Estimates for ideal, clean interfaces

Fm-3m HgF2(110) on P42/mnm Bi2MgO6(110); ML-estimated r2SCAN+rVV10; ideal work of separation (W$_{sep}$) 1.05 J/m^2